Crystal & Space group & Case & Method & Remark & (-1/0) CTL above the VBM [eV] \\
\hline
Y$_{3}$ScO$_{6}$ & No. 36 & Ca on the Y site & ML-DD-RSH-CAM & further charges may be stable & 1.82 \\